Estimated by a model fitted to DFT

[ML-predicted r2SCAN+rVV10] TaB (001) [Cmcm] with a Ni3N (11-21) [P6322] overlayer: work of interfacial separation = 4.96 J/m2